compound & symmetry & system & theory & result \\
\hline
Ga3In & Pm-3m & (111) surface & ML-r²SCAN & adsorption energy of H by r2SCAN 0.4 eV \\
Al$_{2}$Cu$_{2}$O$_{3}$Se (001) & C2 & - & ML-r²SCAN & adsorption energy of H by r2SCAN -0.1 eV \\
Sn$_{2}$KBr$_{5}$ (101) & I4/mcm & - & ML-RPBE & adsorption energy of H by RPBE 1.2 eV \\
IrCuSi (101) & Pnma & - & an ML model of the study of adsorption in HSE06 (starting from r2SCAN's structures) & adsorption energy of O by HSE06 0.4 eV \\
La2AgIr3 & R-3m & (02-21) surface & an ML model of the study of adsorption in HSE06+D4 (starting from r2SCAN's structures) & adsorption energy of Cl by HSE06+D4 -2.7 eV \\
Tb$_{4}$Th$_{2}$Sb$_{3}$Au$_{2}$O$_{4}$ (102) & I4mm & - & ML-RPBE & adsorption energy of C by RPBE 3.0 eV \\
Co$_{17}$Mn$_{2}$ (10-10) & R-3m & - & ML-RPBE & adsorption energy of OH by RPBE -0.5 eV \\
Hf$_{5}$Co$_{3}$ (221) & Cmmm & - & an ML model of the study of adsorption in HSE06+D4 (starting from r2SCAN's structures) & adsorption energy of OH by HSE06+D4 -2.5 eV \\
Sr$_{4}$Fe$_{3}$Ni$_{3}$Ge$_{6}$Rh$_{3}$ (111) & P4mm & - & ML-RPBE & adsorption energy of H by RPBE -0.5 eV \\
TmMoO4I & C2/m & (001) surface & an ML model of the study of adsorption in HSE06+D4 (starting from r2SCAN's structures) & adsorption energy of H by HSE06+D4 -0.1 eV \\
IrFe$_{3}$Si$_{4}$ (012) & P2$_{1}$/m & - & ML-RPBE & adsorption energy of H by RPBE -0.5 eV \\
Zr (zirconium) & Pm-3n & (100) slab & ML-RPBE & adsorption energy of S by RPBE -3.6 eV \\
CuIr$_{2}$Ru (102) & P4/mmm & - & ML-RPBE & adsorption energy of N by RPBE -0.5 eV \\
Co$_{2}$Y$_{2}$Si (201) & C2/c & - & ML-r²SCAN & adsorption energy of H by r2SCAN -1.0 eV \\
GaInTeSe (11-21) & P3m1 & - & ML-r²SCAN & adsorption energy of H2O by r2SCAN -0.8 eV \\
Ni$_{3}$Zr$_{2}$Ge (0001) & P6$_{3}$/mmc & - & ML-r²SCAN & adsorption energy of H by r2SCAN -0.7 eV \\
Ta$_{5}$Sr$_{2}$O$_{9}$ (114) & P4/mmm & - & ML-r²SCAN & adsorption energy of H by r2SCAN -1.0 eV \\
GaRe$_{3}$Fe$_{2}$ (10-14) & P-3m1 & - & ML-r²SCAN & adsorption energy of NH3 by r2SCAN -1.1 eV \\
Cd$_{2}$Mg (110) & I4/mmm & - & an ML model of the study of adsorption in HSE06+D4 (starting from r2SCAN's structures) & adsorption energy of H by HSE06+D4 0.2 eV \\
Co$_{2}$SrSi$_{2}$ (001) & I4/mmm & - & ML-RPBE & adsorption energy of C by RPBE 3.1 eV \\
Be$_{3}$Hg$_{4}$Cu$_{9}$Ge$_{4}$O$_{20}$ (001) & I-4 & - & ML-RPBE & adsorption energy of OH by RPBE 0.8 eV \\
Al$_{3}$SrBaGe$_{2}$ (201) & Pmma & - & ML-r²SCAN & adsorption energy of CH3 by r2SCAN 0.1 eV \\
Ir$_{4}$Y$_{3}$ (21-31) & R-3 & - & ML-r²SCAN & adsorption energy of H by r2SCAN -1.0 eV \\
RuCoTiTa (011) & P1 & - & ML-RPBE & adsorption energy of N by RPBE -1.9 eV \\